Rough figures, taken from calculations and perturbed at random.

Evaluating the binding energy of the complex (positive means attraction) for Fermi energy at mid-gap for Al on Zr's site next to a vacancy of O in HfZrO4 (Pc, an ordered alloy) with approximate HSE06 gives 1.44 eV.
Entry for the F–B complex (FC–BC) in 4H-SiC (P63mc, no. 186): approximate r²SCAN binding energy of the complex (positive means attraction) for B_{C}^{-} + F_{C}^{3+} -> (B_{C}-F_{C})^{2+} = about 2.0 eV.
The approximate HSE06 functional places the binding energy of the complex (positive means attraction) for C_{Si}^{0} + P_{Si}^{+} -> (C_{Si}-P_{Si})^{+} for C on Si's site next to P on Si's site in diamond cubic Si (Fd-3m) at -0.88 eV.
What does approximate HSE06 give for the binding energy of the complex (positive means attraction) for Fermi energy at the valence band edge of the Zn–N complex (ZnCu–NO) in cuprite (Cu2O)? about 0.7 eV.
[approximate PBE0] The binding energy of the complex (positive means attraction) for O_{i}^{-} + O_{i}^{-} -> (O_{i}-O_{i})^{2-} for the O–O complex (O_{i}–O_{i}) in α-quartz SiO2 (P3221, no. 154) is about 0.4 eV.
Result for Sc on Hf's site next to interstitial Cu in monoclinic HfO2 (P21/c), approximate r²SCAN level, binding energy of the complex (positive means attraction) for Sc_{Hf}^{-} + Cu_{i}^{+} -> (Sc_{Hf}-Cu_{i})^{0}: about 0.38 eV.
Within the approximate PBE0 approximation, the binding energy of the complex (positive means attraction) for Li_{Zn}^{0} + V_{Ga}^{0} -> (Li_{Zn}-V_{Ga})^{0} for the vacancy–Li complex (VGa–LiZn) in InGaZnO4 (P2/m, no. 10, an ordered alloy) (remark: Li_Zn–v_Ga(0) can rearrange into a lower defect; Li_Zn–v_Ga can rearrange into a lower defect; the host may rearrange around v_Ga(0); v_Ga can rearrange into a lower defect) takes the value about 1.71 eV.
With the approximate r²SCAN functional, the binding energy of the complex (positive means attraction) for Se_{S}^{0} + Ti_{Mo}^{2-} -> (Se_{S}-Ti_{Mo})^{2-} for the Ti–Se complex (TiMo–SeS) in molybdenite (MoS2) (P63/mmc, no. 194) works out to 0.04 eV.
We report the approximate PBE0 binding energy of the complex (positive means attraction) for Ca_{Ga}^{+} + V_{Ga}^{2+} -> (Ca_{Ga}-V_{Ga})^{3+} for the vacancy–Ca complex (VGa–CaGa) in β-Ga2O3 (remark: Ca_Ga–v_Ga(+3) can rearrange into a lower defect; the host may rearrange around Ca_Ga–v_Ga(+3); Ca_Ga–v_Ga can rearrange into a lower defect; v_Ga(+2) can rearrange into a lower defect; the host may rearrange around v_Ga(+2); v_Ga can rearrange into a lower defect) as about 0.87 eV.
The binding energy of the complex (positive means attraction) for Fermi energy at the valence band edge that approximate HSE06 assigns to the H–Si complex (H_{i}–Si_{Ga}) in CuAu-type InGaAs2 (an ordered alloy) (remark: Si_Ga–H_i(+2) can rearrange into a lower defect) is about -0.29 eV.
Modelling the H–vacancy complex (H_{i}–V_{Si}) in α-quartz SiO2 (P3221, no. 154) (remark: v_Si(-3) may not be converged) with approximate r²SCAN, one finds that the binding energy of the complex (positive means attraction) for V_{Si}^{3-} + H_{i}^{+} -> (V_{Si}-H_{i})^{2-} is 6.2 eV.
[approximate PBE0] The binding energy of the complex (positive means attraction) for O_{N}^{-} + O_{N}^{0} -> (O_{N}-O_{N})^{-} for the O–O complex (ON–ON) in sinoite (Si2N2O) (remark: the host may rearrange around O_N–O_N(-1)) is about 1.56 eV.
The binding energy of the complex (positive means attraction) for Fermi energy at the valence band edge obtained with approximate HSE06 for the vacancy–Be complex (VIn–BeIn) in cubic InP (F-43m, no. 216) (remark: Be_In–v_In(0) can rearrange into a lower defect; the host may rearrange around Be_In–v_In(0); Be_In–v_In can rearrange into a lower defect; v_In(0) can rearrange into a lower defect; the host may rearrange around v_In(0); v_In can rearrange into a lower defect) is about 2.05 eV.
